Estimates, from a fitted model

For each compound: ML-estimated static dielectric constant; ML-estimated enthalpy of formation ΔH_f [eV per atom]; ML-estimated fundamental gap [eV]
Lu2MnHgS5 | 15.1 -1.52 1.82
NaMgVO4 | 8.0 -2.63 3.49
DySr6Mg2Nb5O22 | 36.7 -3.26 4.05
Be0.05Mg0.95O | 10.1 -3.12 7.75
Ca4W6Cl6O13 | 10.1 -2.32 1.54
BiSbSSe2 | 113 -0.29 0.71
CsSbTe3 | 19.4 -0.48 0.81
LiCoSbO4 | 10.4 -1.77 2.83
YCa4B3Se10 | 11.5 -1.34 2.43
RbTbAs4O12 | 8.0 -1.97 4.51
GdGaCuO4 | 14.4 -2.42 1.79
Sr5Ta2P2O15 | 14.2 -3.25 4.73
PbSi2(TlO4)2 (Pnma, orthorhombic) | 14.9 -1.93 2.87
LuBi2O4 (R-3m) | 32.3 -2.10 2.68
SbNO | 13.1 -0.48 2.59
RhS3Y | 17.1 -1.42 1.08